Estimated by a model fitted to DFT

ML-predicted r2SCAN+rVV10 run on cubic BAs (110)/monoclinic Nb2O5 (100) interface finished: interfacial work of separation = 1.3 J m⁻²
ML-predicted r2SCAN+rVV10 run on P4/mmm TiAlN2(110) [rock salt (100)] on Fd-3m ZnFe2O4(100) (remark: this method failed a lab check: work of separation) finished: interfacial work of separation = 3 J m⁻²